Estimated by a model fitted to DFT

Formula & Symmetry & System & Method & Result \\
\hline
monoclinic ordered Hf$_{0.5}$Zr$_{0.5}$O$_{2}$ & #7 & Be-B pair (Be$_\text{i}$–B$_\text{Zr}$), alloy with ordered site occupancy & ML-DFT-HSE06 & pair binding energy (positive = bound) for Fermi level at the host's own trapped hole's level 1.12 eV \\
zinc blende ZnTe & - & C-O pair (C$_\text{i}$–O$_\text{Te}$) & ML-DFT-HSE06 & pair binding energy (positive = bound) for (O$_\text{Te}$–C$_\text{i}$) (q = -2) from O$_\text{Te}$ (q = 0) + C$_\text{i}$ (q = -2) 0.79 eV \\
4H-silicon carbide & #186 & vacancy-Ba pair (V$_\text{Si}$–Ba$_\text{Si}$) & ML-DFT-HSE06 & pair binding energy (positive = bound) for Fermi energy at the valence band edge 2.89 eV \\
2H-molybdenum disulphide & - & La-Ba pair (La$_\text{Mo}$–Ba$_\text{Mo}$) & ML-DFT-HSE06 & pair binding energy (positive = bound) for (Ba$_\text{Mo}$–La$_\text{Mo}$) (q = -2) from Ba$_\text{Mo}$ (q = -1) + La$_\text{Mo}$ (q = -1) 0.36 eV \\
monoclinic IGZO & #10 & Ti-N pair (Ti$_\text{Zn}$–N$_\text{O}$), alloy with ordered site occupancy & ML-DFT-HSE06 & pair binding energy (positive = bound) for (N$_\text{O}$–Ti$_\text{Zn}$) (q = +2) from N$_\text{O}$ (q = 0) + Ti$_\text{Zn}$ (q = +2) -0.16 eV \\
β-Ga2O3 & C2/m & Nb on Ga's site next to interstitial Cr & ML-DFT-HSE06 & pair binding energy (positive = bound) for (Nb$_\text{Ga}$–Cr$_\text{i}$) (q = 0) from Nb$_\text{Ga}$ (q = 0) + Cr$_\text{i}$ (q = 0) 0.55 eV \\
theta-aluminum oxide & - & Mn-Ga pair (Mn$_\text{i}$–Ga$_\text{Al}$) & ML-predicted DFT-HSE06 & pair binding energy (positive = bound) for neutral pair from neutral constituents 0.15 eV \\
zinc blende Si$_{0.5}$Ge$_{0.5}$ & - & N-B pair (N$_\text{i}$–B$_\text{Ge}$), alloy with ordered site occupancy & ML-DFT-HSE06 & pair binding energy (positive = bound) for (B$_\text{Ge}$–N$_\text{i}$) (q = -1) from B$_\text{Ge}$ (q = -1) + N$_\text{i}$ (q = 0) 0.58 eV \\
zircon-type ZrSiO$_{4}$ & - & Sr-Mo pair (Sr$_\text{Si}$–Mo$_\text{Si}$) & surrogate DFT-HSE06 & pair binding energy (positive = bound) for neutral pair from neutral constituents 4.26 eV \\
zinc-blende GaP & F-43m & Zr on Ga's site next to interstitial Cr & ML-estimated DFT-HSE06 & pair binding energy (positive = bound) for (Zr$_\text{Ga}$–Cr$_\text{i}$) (q = +2) from Zr$_\text{Ga}$ (q = +1) + Cr$_\text{i}$ (q = +1) -0.04 eV \\
fluorite calcium fluoride & - & P-As pair (P$_\text{F}$–As$_\text{F}$) & surrogate DFT-HSE06 & pair binding energy (positive = bound) for (As$_\text{F}$–P$_\text{F}$) (q = +6) from As$_\text{F}$ (q = +2) + P$_\text{F}$ (q = +4) 1.39 eV \\
alpha-gallium nitride & - & F-Zr pair (F$_\text{i}$–Zr$_\text{Ga}$) & estimated DFT-HSE06 & pair binding energy (positive = bound) for neutral pair from neutral constituents 3.56 eV \\
β-silicon nitride & - & Ta-Sb pair (Ta$_\text{Si}$–Sb$_\text{Si}$) & ML-predicted DFT-HSE06 & pair binding energy (positive = bound) for (Sb$_\text{Si}$–Ta$_\text{Si}$) (q = -1) from Sb$_\text{Si}$ (q = -1) + Ta$_\text{Si}$ (q = 0) 0.94 eV \\
α-quartz SiO2 & P3221 & Al on Si's site next to interstitial vanadium (V, which isn't a vacancy) & surrogate DFT-HSE06 & pair binding energy (positive = bound) for (Al$_\text{Si}$–vanadium$_\text{i}$) (q = -1) from Al$_\text{Si}$ (q = -1) + vanadium$_\text{i}$ (q = 0) 0.33 eV \\
cubic magnesium oxide & #225 & vacancy-Hf pair (V$_\text{Mg}$–Hf$_\text{Mg}$) & ML-DFT-HSE06 & pair binding energy (positive = bound) for (Hf$_\text{Mg}$–V$_\text{Mg}$) (q = +1) from Hf$_\text{Mg}$ (q = +2) + V$_\text{Mg}$ (q = -1) 1.33 eV \\
bixbyite indium(III) oxide & #206 & vanadium in an interstitial position next to Na in an interstitial position & estimated DFT-HSE06 & pair binding energy (positive = bound) for Fermi energy at mid-gap -0.86 eV \\